Neural-network predictions for real and hypothetical materials

| compound | space group | theory | result |
|---|---|---|---|
| Na₂MgSrAs₂ | P2₁/m | ML-r2SCAN+rVV10 | bulk modulus K 38.7 GPa |
| CaPd9Bi2 | P4/mmm | ML-r²SCAN | plasma frequency ωp 2.51 eV |